Ti3CaO7 (R-3c) was studied in ML-hybrid DFT (HSE06), where its high-frequency dielectric constant ε∞ equals 4.7.

ZrHSeCl (R3m) was studied in ML-r²SCAN+rVV10, where its modulus of rigidity equals 25 GPa.

Ce2Sc2SrSb2S (I4/mmm) was studied in ML-DFT (r2SCAN), where its predicted E_gap equals 0.0 eV.

Al on Sn's site in CdSnP2 (I-42d) was studied in ML-hybrid DFT (HSE06) (remark: further charges may be stable), where its acceptor ionization energy (-/0) equals 0.0 eV.

amorphous Ge28Te45Sb27 was studied in ML-r²SCAN+D3 (remark: a learned potential made the glass), where its predicted electronic band gap ignoring tail states equals 1.0 eV.

1L WS2/Fe (100) was studied in ML-r²SCAN+rVV10, where its rigid work of separation equals 1.1 J m-2.

Within ML-DFT (r2SCAN), the Cu host with P solute at T = 900 K is found to have a ΔG_seg at grain boundaries of -0.8 eV.

KMgCu4 (F-43m) was studied in ML-DFT (r2SCAN), where its formation energy per atom equals 0.2 eV per atom.

a (102)-oriented Be2MgHgS4 surface (I-42m) was studied in ML-DFT (r2SCAN), where its E_vac − E_VBM equals 6.4 eV.

Within ML-HSE06+SOC, the Ga0.25In0.75As/In0.4375Al0.4375Ga0.125P interface (substrate: GaAs(001)) (remark: this method failed a lab check) is found to have a conduction band offset Ec(second layer) − Ec(first layer) of 0.7 eV.

Ti3Zr3Li2O13 (C2/m) was studied in ML-r²SCANh, where its static dielectric constant equals 21.

Ca2Sc7Al3FeNi9 (P1) was studied in ML-DFT (r2SCAN), where its predicted E_gap equals 0.0 eV.

W3La on top of HfO2 was studied in ML-DFT (r2SCAN) (remark: a learned potential made the glass), where its unrelaxed work of adhesion equals 2.7 J m-2.

Within ML-DFT (r2SCAN), MoW2MgN6 (P6_3/mmc) is found to have an electronic part of the relative permittivity at the r²SCAN level of 13.

Within ML-DFT (r2SCAN), a Lu3Si5 contact to AlAs (110) is found to have an energy per unit interface area of 0.2 J m-2.

Within ML-DFT (r2SCAN), a neutral Sn vacancy (V_Sn) in SnNbAu2 (Fm-3m) (Sn-rich) is found to have an E_form of 0.3 eV.

Within ML-DFT (r2SCAN), SnInTi2C (P3m1) is found to have a formation energy per atom of -0.5 eV per atom.

Within ML-r²SCAN+rVV10 with HSE06 band edges, a Nb2O5 (100)/MgTe2 (100) junction is found to have a valence band offset Ev(film) − Ev(substrate) of -3.5 eV.

Within ML-DFT (r2SCAN), Al28V (I-43m) is found to have a plasma frequency ωp of 4.3 eV.

Ag migration by the vacancy mechanism in Ag2CdSiSe2Te2 (C2) (charge: 1, path: the easiest) was studied in ML-HSE06 on a learned potential's paths, where its barrier height for migration equals 0.4 eV.

Cr6GaGe (Pm-3) was studied in ML-DFT (r2SCAN), where its plasma frequency ωp equals 2.4 eV.

Within ML-DFT (r2SCAN), Ta2SiSnRh2 (Pmc2_1) is found to have a direction-averaged coefficient of linear thermal expansion (CLTE) at room temperature of 8 ×10⁻⁶ K⁻¹.

Pd4Rh5Pt (P4/mmm) was studied in ML-DFT (r2SCAN), where its predicted E_gap equals 0.0 eV.

Ge0.54Te0.21Se0.14As0.11 glass was studied in ML-DFT (r2SCAN) (remark: a learned potential made the glass), where its static k value equals 25.